## triclinic Rb₂NiAlF₇ (P-1)
ML-r2SCAN+U results
remark: without LO-TO splitting
highest optical phonon frequency at Γ: 632 cm-1